Approximate values from a learned model for known or invented materials (not simulated directly)

crystal & theory & remark & result \\
\hline
β-Al0.75Ga1.25O3/β-Al0.25In0.5Ga1.25O3 on β-Ga2O3(−201) & an ML model of a dielectric-dependent hybrid + SOC & this method failed a lab check & conduction band offset of β-Al0.25In0.5Ga1.25O3 with respect to β-Al0.75Ga1.25O3 -0.64 eV \\
β-Ga2O3–β-Al0.25In0.5Ga1.25O3 heterointerface, (−201) orientation, at the in-plane lattice constant of β-Al0.25Ga1.75O3 & an ML model of a dielectric-dependent hybrid + SOC & this method failed a lab check & conduction band offset of β-Al0.25In0.5Ga1.25O3 with respect to β-Ga2O3 -0.08 eV \\
β-Ga2O3–β-Al1.25Ga0.75O3 heterointerface, (−201) orientation, at the in-plane lattice constant of β-Al0.25In0.25Ga1.5O3 & an ML model of a dielectric-dependent hybrid + SOC & this method failed a lab check & conduction band offset of β-Al1.25Ga0.75O3 with respect to β-Ga2O3 1.00 eV \\
BaSn0.25Ti0.75O3–BaHf0.75Sn0.25O3 heterointerface, (001) orientation, at the in-plane lattice constant of NdScO3 & an ML model of a dielectric-dependent hybrid + SOC & this method failed a lab check & conduction band offset of BaHf0.75Sn0.25O3 with respect to BaSn0.25Ti0.75O3 2.38 eV \\
SrSn0.25Ti0.75O3–SrSn0.5Ti0.5O3 heterointerface, (001) orientation, at the in-plane lattice constant of BaZr0.5Sn0.5O3 & an ML model of a dielectric-dependent hybrid + SOC & this method failed a lab check & conduction band offset of SrSn0.5Ti0.5O3 with respect to SrSn0.25Ti0.75O3 0.89 eV \\
β-Al1.5In0.25Ga0.25O3–β-In0.5Ga1.5O3 heterointerface, (001) orientation, at the in-plane lattice constant of β-Al1.25Ga0.75O3 & an ML model of a dielectric-dependent hybrid + SOC & this method failed a lab check & conduction band offset of β-In0.5Ga1.5O3 with respect to β-Al1.5In0.25Ga0.25O3 -1.33 eV \\
YScO3–AgTaO3 heterointerface, (001) orientation, at the in-plane lattice constant of SrTi0.75Ge0.25O3 & an ML model of a dielectric-dependent hybrid + SOC & this method failed a lab check & conduction band offset of AgTaO3 with respect to YScO3 -2.90 eV \\
BaSnO3/Sr0.5Pb0.5SnO3 on Sr0.5Pb0.5Zr0.75Ge0.25O3(001) & an ML model of a dielectric-dependent hybrid + SOC & this method failed a lab check & conduction band offset of Sr0.5Pb0.5SnO3 with respect to BaSnO3 0.89 eV \\
β-Al1.5In0.25Ga0.25O3–β-Al1.25Ga0.75O3 heterointerface, (010) orientation, at the in-plane lattice constant of β-AlIn0.25Ga0.75O3 & an ML model of a dielectric-dependent hybrid + SOC & this method failed a lab check & conduction band offset of β-Al1.25Ga0.75O3 with respect to β-Al1.5In0.25Ga0.25O3 0.35 eV \\
β-Al0.5In0.25Ga1.25O3/β-Al1.5In0.5O3 on β-Ga2O3(001) & an ML model of a dielectric-dependent hybrid + SOC & this method failed a lab check & conduction band offset of β-Al1.5In0.5O3 with respect to β-Al0.5In0.25Ga1.25O3 0.60 eV \\
SrHfO3/LaScO3 on SrZr0.25Sn0.75O3(001) & an ML model of a dielectric-dependent hybrid + SOC & this method failed a lab check & conduction band offset of LaScO3 with respect to SrHfO3 0.30 eV \\
Sr0.5Pb0.5Hf0.5Ti0.5O3–Ba0.5Pb0.5Hf0.5Ti0.5O3 heterointerface, (001) orientation, at the in-plane lattice constant of Sr0.5Pb0.5HfO3 & an ML model of a dielectric-dependent hybrid + SOC & this method failed a lab check & conduction band offset of Ba0.5Pb0.5Hf0.5Ti0.5O3 with respect to Sr0.5Pb0.5Hf0.5Ti0.5O3 -0.12 eV \\
β-Al1.25In0.25Ga0.5O3–β-In0.25Ga1.75O3 heterointerface, (−201) orientation, at the in-plane lattice constant of β-Al0.5In0.25Ga1.25O3 & an ML model of a dielectric-dependent hybrid + SOC & this method failed a lab check & conduction band offset of β-In0.25Ga1.75O3 with respect to β-Al1.25In0.25Ga0.5O3 -0.77 eV \\
SrSnO3/LaScO3 on KTaO3(001) & an ML model of a dielectric-dependent hybrid + SOC & this method failed a lab check & conduction band offset of LaScO3 with respect to SrSnO3 2.46 eV \\
Sr0.5Pb0.5HfO3/KNbO3 on YInO3(001) & an ML model of a dielectric-dependent hybrid + SOC & this method failed a lab check & conduction band offset of KNbO3 with respect to Sr0.5Pb0.5HfO3 -1.98 eV \\
PbHfO3–LaAl0.25Sc0.75O3 heterointerface, (001) orientation, at the in-plane lattice constant of LaInO3 & an ML model of a dielectric-dependent hybrid + SOC & this method failed a lab check & conduction band offset of LaAl0.25Sc0.75O3 with respect to PbHfO3 1.95 eV \\
BaSn0.75Ge0.25O3–La0.5Bi0.5InO3 heterointerface, (001) orientation, at the in-plane lattice constant of BaSnO3 & an ML model of a dielectric-dependent hybrid + SOC & this method failed a lab check & conduction band offset of La0.5Bi0.5InO3 with respect to BaSn0.75Ge0.25O3 2.70 eV \\
AgNbO3–SrHfO3 heterointerface, (001) orientation, at the in-plane lattice constant of SrHf0.5Ti0.5O3 & an ML model of a dielectric-dependent hybrid + SOC & this method failed a lab check & conduction band offset of SrHfO3 with respect to AgNbO3 2.94 eV \\
PbSnO3–KTaO3 heterointerface, (001) orientation, at the in-plane lattice constant of SrHfO3 & an ML model of a dielectric-dependent hybrid + SOC & this method failed a lab check & conduction band offset of KTaO3 with respect to PbSnO3 0.12 eV \\
Sr0.5Ca0.5SnO3–PbTiO3 heterointerface, (001) orientation, at the in-plane lattice constant of La0.5Bi0.5Al0.25In0.75O3 & an ML model of a dielectric-dependent hybrid + SOC & this method failed a lab check & conduction band offset of PbTiO3 with respect to Sr0.5Ca0.5SnO3 -0.41 eV \\
β-Al1.5Ga0.5O3–β-Al1.25Ga0.75O3 heterointerface, (001) orientation, at the in-plane lattice constant of β-Ga2O3 & an ML model of a dielectric-dependent hybrid + SOC & this method failed a lab check & conduction band offset of β-Al1.25Ga0.75O3 with respect to β-Al1.5Ga0.5O3 -0.17 eV \\
CaZr0.5Hf0.5O3/LaAl0.25Sc0.75O3 on LaAlO3(001) & an ML model of a dielectric-dependent hybrid + SOC & this method failed a lab check & conduction band offset of LaAl0.25Sc0.75O3 with respect to CaZr0.5Hf0.5O3 0.39 eV \\
K0.5Ag0.5Nb0.75Sb0.25O3–LaScO3 heterointerface, (001) orientation, at the in-plane lattice constant of LaInO3 & an ML model of a dielectric-dependent hybrid + SOC & this method failed a lab check & conduction band offset of LaScO3 with respect to K0.5Ag0.5Nb0.75Sb0.25O3 3.08 eV \\
CaHfO3/PbZrO3 on BaSnO3(001) & an ML model of a dielectric-dependent hybrid + SOC & this method failed a lab check & conduction band offset of PbZrO3 with respect to CaHfO3 -1.88 eV \\